Learned estimates of DFT results for possibly hypothetical materials (not simulated directly):

1. La₂Be₂O₅ [P4̄n2, no. 118]: ML-DFT-r2SCAN shear modulus 75 GPa
2. As₂S₃ [P6₃mc, no. 186]: ML-r2SCAN+rVV10 shear modulus 10.5 GPa
3. ThNi₃Si [I4mm, no. 107]: ML-DFT-r2SCAN shear modulus 50 GPa
4. CrAuAl₂ [Pm, no. 6]: ML-DFT-r2SCAN shear modulus 53 GPa
5. Ca₃MgAg₈ [R3m, no. 160]: ML-DFT-r2SCAN shear modulus 21.1 GPa
6. Ir₈InAu [I4/mmm, no. 139]: ML-DFT-r2SCAN shear modulus 122 GPa
7. Ba₆RuSn₂ [Fm3̄m, no. 225]: ML-r2SCAN+rVV10 shear modulus 12.8 GPa
8. CsEuMo₂O₈ [P1̄, no. 2]: ML-DFT-r2SCAN shear modulus 20.6 GPa
9. CaNiHf₇O₁₆ [P1, no. 1]: ML-DFT-r2SCAN shear modulus 89 GPa
10. Y₂Co₃Al₉ [Cmcm, no. 63]: ML-DFT-r2SCAN shear modulus 89 GPa
11. SrIr2B2C [I4/mmm]: ML-DFT-r2SCAN shear modulus 78 GPa
12. BaMn₂O₆ [P1̄, no. 2]: ML-r2SCAN+U shear modulus 35.9 GPa